Estimates for ideal, clean interfaces

Mo2N(001) (I41/amd)/Cu3Au(100) (Pm-3m) was studied in ML-predicted r²SCAN+rVV10, where its ideal work of separation (W_sep) equals 3.11 J/m^2.